Estimates from a network trained on simulations (not first-principles results).

Task: estimate the ML-r2SCAN+rVV10 result for cesium barium thorium selenide (Cs2BaThSe4) [P2/m, No. 10].
Answer: hole mass 1.10 m_e

Q: What does ML-r2SCAN+rVV10 give for Cs2LiLuF6 [Fm-3m]?
A: The hole mass is 7.9 m_e.

Task: estimate the ML-DFT (r2SCAN) result for TlAgSrSe2Te [Cmcm, No. 63].
Answer: hole mass 0.75 m_e

Q: What does ML-r2SCAN+U+rVV10 give for cesium yttrium cobalt chloride (CsYCoCl6) [C2, No. 5]?
A: The hole mass is 10.6 m_e.